Estimates from a network trained on simulations for possibly hypothetical materials.

When rhombohedral NiPd5(PO4)6 in R3 is calculated with ML-r²SCAN+U, the effective mass of holes is 12.6 m0.
We ran ML-r²SCAN+rVV10 on orthorhombic CsAgThSe3(130) in Cmcm and found that its E_surf is 0.49 J m-2.